According to ML-r2SCAN, orthorhombic Zr4Zn4IrPd7 (Amm2, orthorhombic) has an incompressibility of 162 GPa.
According to ML-r2SCAN+rVV10, Rb2TiSeS2 (Cmcm) has an effective mass of electrons of 0.9 m_0.
At the ML-r2SCAN+rVV10 level, the trigonal Mn2ZrS6(10-11) surface (P-3m1, trigonal) (from the bulk band edges) shows an IP of 6.1 eV.
According to ML-r2SCAN with HSE06's shift, a-Y0.43In0.39Te0.18 (remark: a learned potential made the glass; this method failed a lab check) has an estimated Tauc gap of 1.8 eV.
According to ML-r2SCAN, Al at infinite dilution in body-centered cubic zinc has a heat of solution with respect to the pure elemental solute of 0.1 eV.
According to ML-r2SCAN+D4, As4Se3S3 (Ia-3) has a directionally averaged lattice thermal conductivity κ_l at 300 K for a monoisotopic composition (Peierls–Boltzmann equation, r2SCAN) of 0.8 W/mK.
At the ML-HSE06 level, Ac2CaZnTi2O9 (P21/c) (remark: without LO-TO splitting) shows a maximum zone-center phonon frequency (no LO-TO splitting) of 782 cm^-1.
At the ML-HSE06 level, a-AlSrSiOxNy (Al:Sr:Si = 34:33:33, O:N = 79:21) (remark: a learned potential made the glass) shows an estimated electronic gap counting tail states of 4.0 eV.
According to ML-r2SCAN, tetragonal Pd5B3 (I4/mcm, tetragonal) has an estimated energy band gap of 0.0 eV.
According to ML-r2SCAN+rVV10, MgB2 (10-11) (P6/mmm)/MoSe2 (0001) (P6_3/mmc) (remark: this method failed a lab check) has an ideal work of separation of 0.6 J/m2.
At the ML-r2SCAN with HSE06 band edges level, 6H-SiC (0001) with an YPt3 overlayer (remark: this method failed a lab check) shows an electron Schottky barrier of 1.3 eV.
At the ML-r2SCAN+rVV10 level, orthorhombic Rb2Mg2VTe2S2 (Cmc2_1, orthorhombic) (remark: without LO-TO splitting) shows a maximum zone-center phonon frequency (no LO-TO splitting) of 376 cm^-1.